cubic AuPBeSi (space group F-43m)
functional: ML-r2SCAN
cohesive energy Ec: 3.77 eV/atom

tetragonal RuRh4Ba2As3 (space group P-4m2)
functional: ML-r2SCAN
cohesive energy Ec: 4.71 eV/atom

orthorhombic Ni5Cu8MgLa (space group Pmma)
functional: ML-r2SCAN
cohesive energy Ec: 4.07 eV/atom

MgBi3Ti3Sb5O24 (space group P3)
functional: ML-r2SCAN
cohesive energy Ec: 4.93 eV/atom

orthorhombic CuYGe3 (space group Cmmm)
functional: ML-r2SCAN
cohesive energy Ec: 4.35 eV/atom

tetragonal Pd5Li2Si (space group P4/mmm)
functional: ML-r2SCAN
cohesive energy Ec: 4.06 eV/atom

cubic Pd3BaS4 (space group Pm-3n)
functional: ML-r²SCAN+rVV10
cohesive energy Ec: 4.44 eV/atom

trigonal PtRbAtO6 (space group P312)
functional: ML-r2SCAN
cohesive energy Ec: 3.43 eV/atom

triclinic Be3Mg5Na4Ba5K9H39 (space group P1)
functional: ML-r2SCAN
cohesive energy Ec: 2.43 eV/atom

tetragonal USc3Sr6TeSe2 (space group I4/mmm)
functional: ML-r²SCAN+rVV10
cohesive energy Ec: 3.78 eV/atom

tetragonal Al2Cu2Fe (space group I4/mmm)
functional: ML-r2SCAN
cohesive energy Ec: 4.15 eV/atom

NaZr6O8 (space group Fm-3m)
functional: ML-r2SCAN
cohesive energy Ec: 6.77 eV/atom

orthorhombic Nd3SrCsO6 (space group C2221)
functional: ML-r2SCAN
cohesive energy Ec: 6.06 eV/atom

K3LiPtO4 (space group C2/c)
functional: ML-r2SCAN
cohesive energy Ec: 3.74 eV/atom

monoclinic Nb2AgS4 (space group Pm)
functional: ML-r²SCAN+rVV10
cohesive energy Ec: 5.24 eV/atom

cubic Al2Sr3Si3O12 (space group Ia-3d)
functional: ML-r2SCAN
cohesive energy Ec: 6.31 eV/atom